Estimates, from a fitted model

Columns: ML-estimated volume per atom [Å³]; ML-estimated melting point [K]; ML-estimated room-temperature thermal conductivity [W/m·K]
Si0.06H4C5.94ClOF, 11.90 450 2.3
C4Ga2H16MnN4O4, 9.17 550 2.1
NaMn2HP2O9, 10.84 1100 2.5
Pr3W(IO2)3 [P63/m], 19.37 1700 1.1
Mn0.9Co0.1Pt4, 14.89 1800 32
BiSFO4, 13.66 910 1.3
Ba2SiSe3Br2, 31.3 1200 0.76
In4Se2.85S0.15, 27.4 890 0.74
Na3SrTiPO7, 12.98 1400 1.4
Ca6CdS25Pt9, 20.7 1300 3.7
Ba7Sb6Cl6O13, 20.9 1200 1.3
MnC2S1.8Ag0.2N2, 18.38 720 3.0
Mg3GaAu2, 18.25 1000 45
Sr2YF7, 14.41 1500 2.4
CsNiZrF7, 15.87 1200 1.5
SmAlP2, 21.3 1900 3.8
CaHo2Se4, 26.8 1800 1.9
CuV4O11, 11.97 1100 3.0
H12C12SBrO3F3, 10.85 390 1.5
Yb4N7As6 [Im-3m], 15.31 1500 7.0
LiMn6Ge6, 14.31 1200 3.8
CsAlPO4(OH), 13.26 1100 1.7
CeB2Ag, 15.05 1700 11
KC2Sn2N5, 15.82 1100 3.8